These notes report only estimates from a machine-learned model of what the named methods would give, not calculations or measurements. Some random noise has been added.

Estimated best-site segregation energy (interface minus semiconductor interior) for substitutional B at the buried interface of IrGe-covered Si (111) (remark: an idealized interface) (ML-estimated DFT (r2SCAN)): 0.28 eV.
For reference, the ML-estimated DFT (r2SCAN) segregation energy (final minus initial energy as the dopant leaves the semiconductor interior for the best interface site) for a single Li interstitial at the interface of Si (111) with an overlayer of Au (fcc) (remark: an idealized interface) is -1.3 eV.
The energy of segregation (dopant at the optimal interface site minus dopant in the semiconductor) for the Zr₂Si (relaxed from COD 2310931)/Ge (111) heterointerface hosting one Mg atom in place of a host Ge atom (remark: an idealized interface), according to ML-estimated DFT (r2SCAN), is -2.1 eV.
Evaluating the dopant segregation energy for the CoSi₂ (fluorite type)/Si (110) interface with a substitutional Al atom (remark: an idealized interface) with ML-estimated DFT (r2SCAN) gives -1.44 eV.
The short answer is that the ML-estimated DFT (r2SCAN) interface segregation energy (lowest-energy interface site minus semiconductor bulk site) for an interface between Eu and Si (001) containing the S_i defect (remark: an idealized interface) is -6.1 eV.
Note that the ML-estimated DFT (r2SCAN) segregation energy (best interface site versus semiconductor bulk, negative values favour pile-up) for vanadium at an interstitial site in the interfacial region of NbO/Si (111) (remark: an idealized interface) is -1.5 eV.
The ML-estimated DFT (r2SCAN) functional places the segregation energy (minimum dopant energy over interface sites minus its energy within the semiconductor) for interstitial Cu at the interface between Ti₃Au and Si (001) (remark: an idealized interface) at about -1.4 eV.
